Calculated results with some random noise added

wurtzite aluminum nitride (space group No. 186), substitutional Ca on the Al site (Ca_Al) / approximate hybrid DFT (HSE06) / charge-state transition level (+1/0) under the CBM 5.15 eV
B4 zinc(II) oxide, vacancy on the Zn sublattice paired with an interstitial H atom (V_Zn–H_i) / approximate hybrid DFT (HSE06) / charge-state transition level (0/-1) under the CBM 1.72 eV
low quartz (silicon dioxide), substitutional As on the Si site paired with substitutional C on the O site (As_Si–C_O) / approximate hybrid DFT (HSE06) (remark: As_Si–C_O can rearrange into a lower defect) / charge-state transition level (0/-1) under the CBM 2.13 eV